Estimates, from a fitted model

# ML-estimated highest phonon frequency ω_max [cm⁻¹]; ML-estimated modulus of rigidity [GPa]; ML-estimated thermal conductivity k [W/(m K)]; ML-estimated volume per atom [Å³]
CaGaBr5: 297 7.5 0.67 32
KLaZn3Pb3F22: 595 18.4 1.15 14.5
PrAgSO: 451 39.4 1.76 18.2
CsGeSeN: 939 11.6 1.57 27
Sr2TbNbO6: 779 72 2.23 14.2
Nb0.8Ta0.2C0.969: 620 205 50 11.0
In0.98Ca0.02CrO3: 694 98 4.59 10.5
Li2Cu(MoO4)2 (P-1): 927 34.5 2.51 11.8
CsTaSO6: 1269 30.6 1.80 16.4
BaN: 1009 17.3 1.80 25
MnSe2F: 336 17.9 1.88 20
CsYS2: 281 27.7 2.26 29
ClBr: 414 4.62 1.24 31
La2Mg0.97Ba0.03SnO6: 682 76 3.62 13.0
AuSbS: 309 16.4 1.30 24
Na16H8S2Br2O2: 1164 17.1 1.84 17.1
Na10Cu4O9: 592 27.5 3.48 13.2
SiC0.99Sb0.01: 879 185 205 10.4
Pr7Ni3P3O9: 540 56 5.1 16.0
Cs2SeBr6: 220 7.1 0.498 34
NaErW2O8 (P2/c): 923 42.4 2.59 12.4
Cu0.3Au0.7: 181 34.8 205 15.6
Y3La2Ir3O12: 675 60 2.84 13.0
CaS2: 480 32.2 3.46 22
Mg2As1.22P0.78O7: 1179 58 4.06 11.3
In0.11Ga0.89N: 716 104 30.7 11.9
K1.9Rb0.1TiCl6: 355 8.2 0.85 26
CaBi6As4O20: 849 37.9 1.46 14.1
Zn0.2Cu0.8WO4: 952 51 2.82 11.4
PdCl4: 427 7.8 3.26 24
Co0.6In0.4Sb: 240 51 14.2 21
K8CuH2O6: 1395 12.8 1.41 18.8